ML estimates for possibly hypothetical materials (not simulated directly):

ML-HSE06+SOC run on Hg0.1875Zn0.75Cd0.0625Te/In0.375Ga0.625As (substrate: InP(001)) (remark: this method failed a lab check) finished: valence band offset of the first layer with respect to the second layer = 0.25 eV
ML-r2SCAN+rVV10 run on non-crystalline AlKOx (Al:K = 81:19) (remark: a learned potential made the glass) finished: ΔE_form = -3.08 eV/atom
ML-r2SCAN+rVV10 with HSE06 band edges run on Fm-3m SrS(100)/R-3m KLuS2(10-14) interface finished: valence band offset of the film with respect to the substrate = -0.24 eV
ML-r²SCAN run on solid solution of cadmium in rhodium at a temperature of 900 K finished: Gibbs energy of GB segregation = -0.58 eV
ML-r2SCAN+rVV10 with HSE06 band edges run on Fm-3m BaF2(111)/Pm-3m BaSnO3(110) interface, coincidence cell 3 finished: valence band offset of the film with respect to the substrate = -2.41 eV
ML-r²SCAN run on non-crystalline SiLuOx (Si:Lu = 56:44) (remark: a learned potential made the glass) finished: ε_s = 8.3
ML-HSE06, on the structure from r2SCAN+rVV10 run on C17H17NO3 [Ama2] finished: HSE06 electronic dielectric constant = 2.84
ML-r²SCAN run on Ca6PbO8 [Cmm2] finished: formation energy per atom = -2.78 eV/atom